Estimated by a model fitted to DFT

Ga on Si's site next to I on O's site in α-quartz SiO2 [P3221] was studied in surrogate HSE, where its binding energy (positive if they attract) (between neutral defects) equals 6.6 eV.
Within ML-estimated HSE, Be on Al's site next to interstitial Mn in θ-Al2O3 [C2/m] is found to have a binding energy (positive if they attract) (Fermi level at mid-gap) of 1.49 eV.
Within surrogate HSE, C on Ga's site next to Sb on Ga's site in wurtzite GaN [P63mc] is found to have a binding energy (positive if they attract) (Fermi level at the valence band's top) of -0.52 eV.
Within surrogate HSE, a Zr–Nb defect pair (Zr(B)–Nb(B)) in h-BN is found to have a binding energy (positive if they attract) (Nb_B(-1) + Zr_B(-1) → Nb_B–Zr_B(-2)) of 1.24 eV.
A Ti–Be defect pair (Ti(Si)–Be(Si)) in beta-Si3N4 [P63/m] was studied in ML-HSE (remark: shallow levels aren't counted), where its transition level above valence band (-1/-2) equals 1.36 eV.
Interstitial Cu next to interstitial Cu in monoclinic HfO2 [P21/c] was studied in surrogate HSE, where its binding energy (positive if they attract) (Cu_i(-1) + Cu_i(-1) → Cu_i–Cu_i(-2)) equals 0.46 eV.
An O–P defect pair (O(i)–P(O)) in ordered Hf0.5Zr0.5O2 [Pc] (ordered alloy phase) was studied in ML-predicted HSE, where its binding energy (positive if they attract) (P_O(+3) + O_i(-2) → P_O–O_i(+1)) equals 3.01 eV.
A Li–Al defect pair (Li(Zr)–Al(Zr)) in monoclinic ZrO2 [P21/c] was studied in ML-estimated HSE (remark: shallow levels aren't counted), where its transition level above valence band (0/-1) equals 1.2 eV.